Rough figures, taken from calculations and perturbed at random

We ran approximate r2SCAN meta-GGA on migration of the nitrogen interstitial in monoclinic HfZrO₄ in Pc, no. 7 (ordered ferroelectric, triply negative) and found that its migration barrier along [1 0 0] is 1.93 eV. When migration of the Mg_Y–V_Y pair in cubic Y₂O₃ in Ia-3, no. 206 (bixbyite, net charge -4) is calculated with approximate r2SCAN meta-GGA (remark: The guest and the vacancy have formal charges of one sign, so they may repel, and be kept together only by the definition), the ΔEm for 3D migration is 2.81 eV. We ran approximate r2SCAN meta-GGA on migration of the chlorine interstitial in cubic BAs in F-43m, no. 216 (zinc-blende, singly positive) and found that its ΔEm for 3D migration is 1.53 eV. When migration of the chromium interstitial in orthorhombic YF₃ in Pnma, no. 62 (orthorhombic, triply positive, unpaired electrons: 3) is calculated with approximate r2SCAN meta-GGA (remark: The lowest form's or the saddle's largest moves, in the smaller cell and then in HSE06, add up to over 0.8 Å, so HSE06's value is less sure), the migration barrier along [0 1 0] is 2.38 eV. We ran approximate r2SCAN meta-GGA on S migration by the vacancy mechanism in TiO2 in I41/amd (anatase, on O's site, paired with a vacancy of O, charge +2) and found that its ΔEm for 3D migration is 1.54 eV. When migration of the ruthenium interstitial in Ge (net charge 0, unpaired electrons: 2) is calculated with approximate r2SCAN meta-GGA, the ΔEm for 3D migration is 0.3 eV. We ran approximate r2SCAN meta-GGA on migration of the molybdenum interstitial in tetragonal GeO₂ in P4₂/mnm, no. 136 (rutile, doubly positive, unpaired electrons: 2) and found that its migration barrier along [0 0 1] is 2.05 eV. When migration of the arsenic interstitial in monoclinic ZrO₂ in P2₁/c, no. 14 (monoclinic, net charge +5) is calculated with approximate HSE06 hybrid DFT, the migration barrier along [1 0 1] is 2.59 eV. When migration of the Ti_Hf–V_Hf pair in monoclinic HfO₂ in P2₁/c, no. 14 (monoclinic, net charge -4) is calculated with approximate r2SCAN meta-GGA, the migration barrier along [0 0 1] is 2 eV. When migration of the zirconium interstitial in rhombohedral Al₂O₃ in R-3c, no. 167 (corundum, doubly positive) is calculated with approximate r2SCAN meta-GGA, the migration barrier along [0 0 1] is 2.59 eV. When K migration by the interstitial mechanism in InP in F-43m (zinc-blende, charge +1) is calculated with approximate HSE06 hybrid DFT, the ΔEm for 3D migration is 1.5 eV. We ran approximate HSE06 hybrid DFT on migration of the lanthanum interstitial in cubic SiC in F-43m, no. 216 (3C, triply positive) and found that its ΔEm for 3D migration is 3.12 eV. When Si migration by the vacancy mechanism in CdTe in F-43m (zinc-blende, on Cd's site, paired with a vacancy of Cd, charge 0) is calculated with approximate r2SCAN meta-GGA, the ΔEm for 3D migration is 2.04 eV. When migration of the iron interstitial in tetragonal ZrSiO₄ in I4₁/amd, no. 141 (zircon-type, net charge 0, unpaired electrons: 2) is calculated with approximate r2SCAN meta-GGA, the migration barrier along [0 0 1] is 0.88 eV. When migration of the potassium interstitial in AlN (singly positive) is calculated with approximate r2SCAN meta-GGA (remark: r2SCAN's barrier changed by +0.34 eV from the smaller supercell to the larger, so it may not be converged in the cell's size), the E_mig within the (0 0 1) plane is 0.9 eV. When W migration by the vacancy mechanism in Co in P63/mmc (hcp, on Co's site, paired with a vacancy of Co) is calculated with approximate r2SCAN meta-GGA, the ΔEm for 3D migration is 0.73 eV. We ran approximate r2SCAN meta-GGA on migration of the boron interstitial in cubic ZrN in Fm-3m, no. 225 (rock-salt) and found that its ΔEm for 3D migration is 2.89 eV. When migration of the sulfur interstitial in ZnO (doubly positive) is calculated with approximate r2SCAN meta-GGA, the E_mig within the (0 0 1) plane is 1.21 eV. We ran approximate r2SCAN meta-GGA on migration of the germanium interstitial in rhombohedral LiTaO₃ in R3c, no. 161 (rhombohedral, net charge +4) and found that its ΔEm for 3D migration is 3.23 eV. We ran approximate HSE06 hybrid DFT on migration of the aluminum interstitial in tetragonal HfSiO₄ in I4₁/amd, no. 141 (zircon-type, triply positive) and found that its migration barrier along [0 0 1] is 0.3 eV. When migration of the hydrogen interstitial in tetragonal SnO in P4/nmm, no. 129 (tetragonal, singly positive) is calculated with approximate HSE06 hybrid DFT, the E_mig within the (0 0 1) plane is 0.47 eV. We ran approximate r2SCAN meta-GGA on migration of the Pt_Au–V_Au pair in Au and found that its ΔEm for 3D migration is 1.13 eV. When Te migration by the vacancy mechanism in AlAs in F-43m (zinc-blende, on As's site, paired with a vacancy of As, charge +2) is calculated with approximate r2SCAN meta-GGA (remark: The guest and the vacancy have formal charges of one sign, so they may repel, and be kept together only by the definition), the ΔEm for 3D migration is 2.87 eV. When B migration by the vacancy mechanism in La2O3 in P-3m1 (hexagonal, on La's site, paired with a vacancy of La, charge -3) is calculated with approximate r2SCAN meta-GGA, the E_mig within the (0 0 1) plane is 1.42 eV. When Fe migration by the vacancy mechanism in YOF in R-3m (rhombohedral, on Y's site, paired with a vacancy of Y, charge -3, unpaired electrons: 5) is calculated with approximate r2SCAN meta-GGA, the E_mig within the (0 0 1) plane is 3.07 eV. When migration of the N_O–V_O pair in monoclinic Ga₂O₃ in C2/m, no. 12 (β-phase, singly positive) is calculated with approximate r2SCAN meta-GGA, the migration barrier along [0 1 0] is 2.39 eV. We ran approximate r2SCAN meta-GGA on migration of the tin interstitial in cubic ZnS in F-43m, no. 216 (zinc-blende, doubly positive) (remark: In r2SCAN a form with the displaced host atom further from the guest, or the host further rearranged, lies up to 0.2 eV below the lowest compact form) and found that its ΔEm for 3D migration is 0.32 eV. When In migration by the interstitial mechanism in SnO2 in P42/mnm (rutile, charge +3) is calculated with approximate r2SCAN meta-GGA, the migration barrier along [0 0 1] is 0.1 eV. When migration of the vanadium interstitial in ZnTe (doubly positive, unpaired electrons: 3) is calculated with approximate r2SCAN meta-GGA (remark: The search reached its limit of time before it had tried every likely hop, so a lower path is likelier than usual), the ΔEm for 3D migration is 1.8 eV. When migration of the palladium interstitial in GaN (doubly positive, unpaired electrons: 2) is calculated with approximate r2SCAN meta-GGA (remark: If the spin changes on the way, to 0 unpaired electrons, the barrier in r2SCAN could be as low as 0.41 eV; If the spin changes on the way, to 0 unpaired electrons, the barrier in HSE06 could be as low as 0.44 eV), the E_mig within the (0 0 1) plane is 1.07 eV. We ran approximate r2SCAN meta-GGA on La migration by the interstitial mechanism in InGaZnO4 in P2/m (ordered crystalline, charge +3) (remark: In r2SCAN another form that isn't compact lies up to 0.5 eV below the one that the barrier counts from) and found that its migration barrier along [0 1 0] is 1.95 eV. When migration of the beryllium interstitial in trigonal SiO₂ in P3₂21, no. 154 (α-quartz, doubly positive) is calculated with approximate r2SCAN meta-GGA, the migration barrier along [0 0 1] is 0.56 eV.